# Learned estimates of DFT results for known or invented materials

[ML-r²SCAN] V4As3 on zinc selenide (001): interface energy = 1.0 J/m²
[ML-r²SCAN] TaNi3 on diamond(111): interface energy = 3.5 J/m²
[ML-r²SCAN] titanium diantimonide on cadmium telluride (001): interface energy = 0.7 J/m²
[ML-r²SCAN] Zr5Ge3 on AlGaN2(10-10): interface energy = 0.8 J/m²
[ML-r²SCAN] RhSn on boron arsenide (001): interface energy = 0.8 J/m²
[ML-r²SCAN] ScIr2 on β-Ga2O3(010): interface energy = 0.1 J/m²
[ML-r²SCAN] titanium carbide on cadmium telluride (001): interface energy = 0.9 J/m²
[ML-r²SCAN] TaPt2 on germanium(001): interface energy = 0.9 J/m²
[ML-r²SCAN] HfZn2 on O-terminated diamond(001): interface energy = -4.4 J/m²
[ML-r²SCAN] Mo3Ga on GaN(0001): interface energy = 2.0 J/m²
[ML-r²SCAN] La5Si3 on zinc telluride (001): interface energy = -1.3 J/m²
[ML-r²SCAN] CuAl2 on O-terminated diamond(110): interface energy = -3.8 J/m²
[ML-r²SCAN] triiron silicide on N-terminated diamond(001): interface energy = 3.9 J/m²
[ML-r²SCAN] Mo3Ge on silicon(110): interface energy = 1.0 J/m²
[ML-r²SCAN] lanthanum monogermanide on zinc oxide (000-1): interface energy = -4.3 J/m²
[ML-r²SCAN] Ru2Si on aluminum antimonide (110): interface energy = 0.7 J/m²